Estimated by a model fitted to DFT

{"formula": "cubic Ta(110) grown on trigonal ZrS₂(0001)", "xc": "ML-r2SCAN+rVV10", "remark": "this method failed a lab check: work of separation", "ideal work of separation [J m⁻²]": 2.3}
{"formula": "Pb(111)/SnO₂(100) (rutile type) interface", "xc": "ML-r2SCAN+rVV10", "remark": "this method failed a lab check: a work of adhesion's change between two substrates", "ideal work of separation [J m⁻²]": 0.7}
{"formula": "Pnma SrCaSn(100) on Fm-3m TbN(100)", "xc": "ML-r2SCAN+rVV10", "ideal work of separation [J m⁻²]": 0.8}
{"formula": "cubic PtSn₂(110) grown on rhombohedral RbLaO₂(101̄4)", "xc": "ML-r2SCAN+rVV10", "remark": "this method failed a lab check: work of separation", "ideal work of separation [J m⁻²]": 0.7}
{"formula": "rhombohedral B₆P(101̄1) grown on triclinic Mg₂V₂O₇(001)", "xc": "ML-r2SCAN+rVV10", "ideal work of separation [J m⁻²]": 2.1}
{"formula": "P-6m2 NbN(10-10) on Fm-3m CaTe(100)", "xc": "ML-r2SCAN+rVV10", "remark": "this method failed a lab check: work of separation", "ideal work of separation [J m⁻²]": 0.5}
{"formula": "Pm-3m ScRh3(111) on P42/mnm CoF2(110)", "xc": "ML-r2SCAN+rVV10", "remark": "this method failed a lab check: work of separation", "ideal work of separation [J m⁻²]": 1.3}
{"formula": "tetragonal MoSi₂(001) grown on cubic Na₂O(111)", "xc": "ML-r2SCAN+rVV10", "remark": "this method failed a lab check: work of separation", "ideal work of separation [J m⁻²]": 0.7}
{"formula": "tetragonal ZrSiS(001) grown on tetragonal BaCu₂O₂(001)", "xc": "ML-r2SCAN+rVV10", "remark": "this method failed a lab check: work of separation", "ideal work of separation [J m⁻²]": 0.8}
{"formula": "orthorhombic Ba₃P₄(010) grown on trigonal ZrS₂(0001)", "xc": "ML-r2SCAN+rVV10", "ideal work of separation [J m⁻²]": 0.7}
{"formula": "orthorhombic RuB₂(110) grown on monoclinic SrNb₂O₆(010)", "xc": "ML-r2SCAN+rVV10", "remark": "this method failed a lab check: work of separation", "ideal work of separation [J m⁻²]": 1.7}
{"formula": "Fm-3m PtSn2(111) on P63/mmc YSF(0001)", "xc": "ML-r2SCAN+rVV10", "remark": "this method failed a lab check: work of separation", "ideal work of separation [J m⁻²]": 0.4}
{"formula": "trigonal Ti₂O(011̄1) grown on hexagonal ZrNi₃(101̄0)", "xc": "ML-r2SCAN+rVV10", "ideal work of separation [J m⁻²]": 4}
{"formula": "tetragonal InGaSb₂(100) [zincblende (110)] grown on cubic GaSb(110)", "xc": "ML-r2SCAN+rVV10", "ideal work of separation [J m⁻²]": 1.3}
{"formula": "tetragonal TaRu(110) grown on cubic YZn(110)", "xc": "ML-r2SCAN+rVV10", "ideal work of separation [J m⁻²]": 3.4}
{"formula": "tetragonal NiF₂(100) grown on cubic MgSe₂(100)", "xc": "ML-r2SCAN+rVV10", "ideal work of separation [J m⁻²]": 0.8}